At the ML-r2SCAN+rVV10 level, Ca2NiPb (R3m) shows a universal anisotropic index of 2.30.